ML-r2SCAN predicts that Ta in Ti at 600 K has a free energy of segregation to grain boundaries of -0.21 eV. ML-r2SCAN gives Ga5O12Sc3 [Ia-3d, #230] a hole mass of 4.3 m_e. ML-r²SCAN+rVV10 predicts that melt-quenched amorphous Al2O3-ZrO2-La2O3 (35.3 mol% Al2O3 and 8.6 mol% La2O3, balance ZrO2) (remark: a learned potential made the glass) has a density of 4.64 g/cm³. ML-r2SCAN gives a (20-1)-oriented As4O7Pd surface [C2/m, #12] (from the bulk band edges) an ionization potential of 5.45 eV. ML-r2SCAN predicts that Al5Co5Mn2Y [I4/mcm, #140] has an energy of formation of -0.35 eV per atom. ML-r²SCAN with HSE06 band edges predicts that the Mg_{Cu} defect in CaCu2O4 [I4_1/a, #88] (remark: further charges may be stable) has a transition level above valence band (+1/0) of 0.75 eV. ML-r²SCAN+rVV10 gives amorphous Zr64Fe36 oxynitride with 26% N (remark: a learned potential made the glass) a formation energy of -2.66 eV/atom. ML-r²SCAN+rVV10 predicts that a (100)-oriented GeO7Ta2 surface [C2, #5] has a surface energy of 1.19 J/m². ML-r2SCAN predicts that Si23Ta49 [P422, #89] has a bulk modulus of 226 GPa. ML-r2SCAN predicts that a (11-22)-oriented Ba5NiSrYZn5 surface [P-6m2, #187] has a work function of 2.45 eV. ML-r2SCAN gives Li2Ni6O7 [Fm-3m, #225] an energy of formation of -1.38 eV per atom. ML-r2SCAN predicts that Sr4ZnCu8Ge6Ir [P-4m2] has a shear modulus of 35.3 GPa. ML-HSE06 on a learned potential's paths gives oxygen vacancy hopping in AlBiO3 [Pnma, #62] (ion charge: -2, path: the easiest) a migration barrier of 0.59 eV. ML-r2SCAN gives Cu2FeNi2 [R-3m, #166] a plasma frequency of 6.34 eV. ML-r2SCAN predicts that AcIn3Ir8PdSc10 [P4/mmm, #123] has a plasma frequency of 3.52 eV. ML-r2SCAN gives IrCu3Zn4 [Pmma] a resistivity at 300 K of 10.8 μΩ cm. ML-r²SCAN with HSE06 band edges gives Pr on Cu's site in BaCuSF [P4/nmm] (in the growth that favours it most) (remark: further charges may be stable) a formation energy with Fermi level in mid gap of 5.20 eV. ML-RPBE gives a (01-15)-oriented BaIn7Sn5 surface [R-3m, #166] an adsorption energy of OH by RPBE of -0.32 eV. ML-r²SCAN+rVV10 predicts that P4/nmm Bi2OS2(001) on F-43m GaN(110) (remark: this method failed a lab check) has a work of separation of 0.95 J/m². an ML model of a learned potential predicts that melt-quenched amorphous SiO2-Y2O3-MgO-Al2O3 (34.1 mol% MgO, 17.7 mol% Y2O3 and 4.3 mol% Al2O3, balance SiO2) has a density of 3.53 g/cm³. ML-r2SCAN predicts that Cs and O on each other's sites in Cs8AlO4 [I-42m] (charge: 0) has an energy to exchange two nearby atoms of 3.50 eV. ML-HSE06 predicts that a (01-15)-oriented NaO2Sc surface [R-3m, #166] (from the bulk band edges) has an ionization potential of 5.78 eV. an ML model of a dielectric-dependent hybrid+SOC predicts that a KTa0.5Nb0.5O3/SrHfO3 heterostructure grown on KTaO3(001) (remark: this method failed a lab check) has a hole barrier from the first layer into the second of 0.30 eV. ML-r²SCAN+rVV10 gives melt-quenched amorphous Si0.53Zr0.47OxNy (N/(N+O) = 0.5) (remark: a learned potential made the glass) a formation energy of -2.26 eV/atom.